Values estimated by a neural network for known or invented materials (not first-principles results).

crystal	symmetry	functional	intrinsic resistivity at 300 K [micro-ohm cm]
Ti3TeC4	Pm-3m	ML-DFT-r2SCAN	26.9
monoclinic GaMgPt2	#12	ML-PBEsol+SOC	7.5